Machine-learning estimates, not calculations

We ran estimated HSE06 on Na on Al's site next to interstitial Ni in alpha-Al2O3 (R-3c) (remark: shallow levels aren't counted) and found that its transition level above valence band (+1/0) is 1.7 eV.
We ran ML-estimated HSE06 on an As_Si-N_i pair in α-quartz SiO2 (remark: shallow levels aren't counted) and found that its transition level above valence band (+1/0) is 1.76 eV.
We ran surrogate HSE06 on a Ca_La-Ni_i pair in hexagonal La2O3 and found that its binding energy (positive if they attract) (Fermi level at the conduction band's bottom) is 0.08 eV.
We ran ML-estimated HSE06 on a Se_O-Zn_Ga pair in InGaZnO4 (#10) (chemically ordered alloy) and found that its binding energy (positive if they attract) (Se_O(+2) + Zn_Ga(-1) → Se_O–Zn_Ga(+1)) is 1.35 eV.